{"formula": "I4/mcm Cr5B3(101) on Pm-3m Ni3Ge(111)", "xc": "ML-r2SCAN+rVV10", "contact potential [eV]": -0.2}
{"formula": "Fe₂B(001) (I4/mcm) grown on YSi(001) (Cmcm)", "xc": "ML-r2SCAN+rVV10", "contact potential [eV]": 2.2}
{"formula": "Co₂MnSi(211) (Fm-3m) grown on NbAu₂(11-20) (P6/mmm)", "xc": "ML-r2SCAN+rVV10", "contact potential [eV]": -0.9}
{"formula": "Ti₂O(0001) (P-3m1) grown on WN(10-10) (P-6m2)", "xc": "ML-r2SCAN+rVV10", "contact potential [eV]": -0.4}
{"formula": "Pm-3m YbPd(110) on Fd-3m LaRu2(110), fit 4", "xc": "ML-r2SCAN+rVV10", "contact potential [eV]": -0.4}
{"formula": "Sb(0001) (R-3m) grown on TiSi(001) (Pnma)", "xc": "ML-r2SCAN+rVV10", "contact potential [eV]": 0.2}
{"formula": "LaBi(100) (Fm-3m) grown on Nb₃Te₄(11-20) (P6₃/m)", "xc": "ML-r2SCAN+rVV10", "contact potential [eV]": -0.7}
{"formula": "Tl(0001) (P6₃/mmc) grown on NdS(100) (Fm-3m)", "xc": "ML-r2SCAN+rVV10", "contact potential [eV]": 1.3}
{"formula": "PtIn₂(111) (Fm-3m) grown on Pd₄Se(100) (P-42₁c)", "xc": "ML-r2SCAN+rVV10", "contact potential [eV]": -0.7}
{"formula": "TiGe₂(111) (Fddd) grown on TiSi(001) (Pnma)", "xc": "ML-r2SCAN+rVV10", "contact potential [eV]": 0.5}
{"formula": "VB₂(10-12) (P6/mmm) grown on NiSi(001) (Pnma)", "xc": "ML-r2SCAN+rVV10", "contact potential [eV]": -0.7}
{"formula": "SrSn(010) (Cmcm) grown on Nb(110) (Im-3m), coincidence cell 3", "xc": "ML-r2SCAN+rVV10", "contact potential [eV]": -2.6}
{"formula": "C2/m NbAs2(20-1) on I4/mcm Ta2Ni(110)", "xc": "ML-r2SCAN+rVV10", "contact potential [eV]": 1.2}
{"formula": "PdCoO₂(01-12) (R-3m) grown on Nb₂₁S₈(100) (I4/m)", "xc": "ML-r2SCAN+rVV10", "contact potential [eV]": 1.2}
{"formula": "MnIr(101) (P4/mmm) grown on ScAl₃(100) (Pm-3m)", "xc": "ML-r2SCAN+rVV10", "contact potential [eV]": 0.6}
{"formula": "LaS(100) (Fm-3m) grown on Ni₃Sn₄(100) (C2/m)", "xc": "ML-r2SCAN+rVV10", "contact potential [eV]": -2.2}